Output of a DFT surrogate for possibly hypothetical materials (not calculations)

- Ni3Sn4/SiGe(100): ML-r2SCAN with HSE06 band edges (remark: this method failed a lab check) Schottky barrier Φn 0.76 eV